Learned estimates of DFT results

compound	space group	case	theory	remark	result
K4GaCr3O8	R-3m	-	ML-r²SCAN+U	-	m_e* 1.90 mₑ
CuAlS2 (0001)	P3m1	-	ML-r²SCAN+rVV10	-	ionization energy 4.69 eV
a-TiCu (atomic ratio Ti:Cu = 54:46)	-	-	ML-DFT-r2SCAN	a learned potential made the glass; the modulus is about 15% above a fully relaxed glass's	E-modulus 95 GPa
Sc4MnPbO4	I4/mmm	-	ML-DFT-PBEsol	-	ΔH_f -2.48 eV per atom
YHf3Be6SF25	F-43m	-	ML-DFT-r2SCAN	-	m_e* 14.8 mₑ
LiEuIrH6	F-43m	-	ML-DFT-r2SCAN	-	predicted energy gap 0.25 eV
K3MnF7	P4/mnc	-	ML-r²SCAN+rVV10	-	ΔH_f -3.01 eV per atom
Zr2Mn3Ga8Fe7	C2/m	-	ML-DFT-r2SCAN	-	predicted energy gap 0.00 eV
Pbcn Mo2C(101) on Pnma SrHfO3(001)	-	-	ML-r²SCAN+rVV10 with HSE06 band edges	this method failed a lab check	n-type Schottky barrier height 1.79 eV
ZrGe2/CdSe(000-1) metal-semiconductor junction	-	-	ML-r²SCAN with HSE06 band edges	this method failed a lab check	n-type Schottky barrier height 0.09 eV
Ho3AlC3	Pmma	(100) surface	ML-DFT (LDA)	-	surface energy 1.43 J/m²
bilayer FrGe5Cl11	-	-	ML-r²SCAN+rVV10	this method failed a lab check	ideal work of separation 0.251 J/m²